Machine-learning estimates, not calculations

With estimated r²SCAN+rVV10, we obtain for ZrH$_{2}$ (101) covered by TiGe$_{2}$ (111) a work of separation per unit area of 1.88 J/m2.
With estimated r²SCAN+rVV10, we obtain for cubic ZrO$_{2}$ (110) covered by HfGeO$_{4}$ (001) a work of separation per unit area of 2.65 J/m2.
Calculations on Ni$_{2}$Si (101) covered by Y$_{5}$Ge$_{3}$ (0001) with estimated r²SCAN+rVV10 yield a work of separation per unit area of 2.98 J/m2.
With estimated r²SCAN+rVV10, we obtain for B$_{6}$P (10$\bar{1}$1) covered by ZrTe (10$\bar{1}$1) (remark: this method failed a lab check: work of separation) a work of separation per unit area of 3.1 J/m2.
With estimated r²SCAN+rVV10, we obtain for cubic CdSe (110) covered by In$_{4}$Te$_{3}$ (010) a work of separation per unit area of 0.37 J/m2.
With estimated r²SCAN+rVV10, we obtain for ZnGa$_{2}$O$_{4}$ (100) covered by PtGeSe (010) a work of separation per unit area of 1.34 J/m2.
With estimated r²SCAN+rVV10, we obtain for SrMg (111) covered by Hf$_{3}$Al$_{3}$C$_{5}$ (0001) a work of separation per unit area of 2.15 J/m2.
With estimated r²SCAN+rVV10, we obtain for the Ca (111)–HfO$_{2}$ (101) (tetragonal zirconia type) interface (remark: this method failed a lab check: a work of adhesion's change between two substrates) an interface separation energy of 1.06 J/m2.
With estimated r²SCAN+rVV10, we obtain for Ba$_{3}$V$_{2}$O$_{8}$ (01$\bar{1}$5) covered by Ti$_{3}$Al (20$\bar{2}$1) (remark: this method failed a lab check: work of separation) a work of separation per unit area of 2.11 J/m2.
With estimated r²SCAN+rVV10, we obtain for Fm-3m LaSb(100) on Pnma GeSe(100) (remark: this method failed a lab check: work of separation) a work of separation per unit area of 0.68 J/m2.
With estimated r²SCAN+rVV10, we obtain for Ta$_{6}$S (100) covered by Th (111) a work of separation per unit area of 2.94 J/m2.
Calculations on PbTe (100) covered by BaZrN$_{2}$ (001) with estimated r²SCAN+rVV10 yield a work of separation per unit area of 0.58 J/m2.
Calculations on MoP (0001) covered by NbAs (001) with estimated r²SCAN+rVV10 yield a work of separation per unit area of 5.02 J/m2.
With estimated r²SCAN+rVV10, we obtain for SrMg$_{2}$N$_{2}$ (0001) covered by Ti$_{2}$N (110) (remark: this method failed a lab check: work of separation) a work of separation per unit area of 2.66 J/m2.
Calculations on P3221 SiO2(01-11) on I4/mmm Ba2ZrS4(001) with estimated r²SCAN+rVV10 yield a work of separation per unit area of 1.46 J/m2.
Calculations on BaNbO$_{3}$ (100) covered by LaH$_{2}$ (110) with estimated r²SCAN+rVV10 yield a work of separation per unit area of 1.45 J/m2.
With estimated r²SCAN+rVV10, we obtain for Cmcm V2B3(010) on Fm-3m Au(100) a work of separation per unit area of 4.43 J/m2.
With estimated r²SCAN+rVV10, we obtain for P63/mmc Ti(10-10) on Cmcm InPO4(112) (remark: this method failed a lab check: work of separation) a work of separation per unit area of 3.16 J/m2.
With estimated r²SCAN+rVV10, we obtain for F-43m BeS(110) on P63mc AlN(11-20) a work of separation per unit area of 0.83 J/m2.
With estimated r²SCAN+rVV10, we obtain for Pm-3m ScAl3(100) on P31c Ge3N4(10-10) (remark: this method failed a lab check: work of separation) a work of separation per unit area of 2.64 J/m2.
With estimated r²SCAN+rVV10, we obtain for Sr$_{3}$BiN (100) covered by GeAsSe (001) a work of separation per unit area of 1.11 J/m2.
Calculations on Fd-3m Y2Ti2O7(110) on C2221 Y3TaO7(100) with estimated r²SCAN+rVV10 yield a work of separation per unit area of 2.48 J/m2.
Calculations on P63/mcm Ta5N6(0001) on R-3c NdAlO3(0001) with estimated r²SCAN+rVV10 (remark: this method failed a lab check: work of separation) yield a work of separation per unit area of 2.49 J/m2.
With estimated r²SCAN+rVV10, we obtain for ZrNi$_{3}$ (10$\bar{1}$1) covered by TiB (101) a work of separation per unit area of 4.88 J/m2.
With estimated r²SCAN+rVV10, we obtain for Fm-3m GeTe(111) on Cmc21 Ag5SbS4(110) a work of separation per unit area of 0.67 J/m2.
Calculations on Ru (0001) covered by TaGe$_{2}$ (0001) with estimated r²SCAN+rVV10 yield a work of separation per unit area of 4.39 J/m2.
Calculations on PrHg (100) covered by B$_{13}$C$_{2}$ (01$\bar{1}$2) with estimated r²SCAN+rVV10 yield a work of separation per unit area of 3.96 J/m2.
With estimated r²SCAN+rVV10, we obtain for HoTl (110) covered by LaRu$_{2}$ (100) a work of separation per unit area of 2.86 J/m2.
With estimated r²SCAN+rVV10, we obtain for Fm-3m Co2FeAl(100) on P6/mmm NbB2(10-11) a work of separation per unit area of 4.31 J/m2.
Calculations on Ba$_{5}$Nb$_{4}$O$_{15}$ (0001) covered by ScAl$_{3}$N$_{4}$ (010) [wurtzite (11-20)] with estimated r²SCAN+rVV10 yield a work of separation per unit area of 1.02 J/m2.
With estimated r²SCAN+rVV10, we obtain for LaB$_{6}$ (111) covered by Ti$_{3}$O (0001) a work of separation per unit area of 4.04 J/m2.
With estimated r²SCAN+rVV10, we obtain for F-43m ZrCoBi(100) on Pnnm FeAs2(101) a work of separation per unit area of 2.83 J/m2.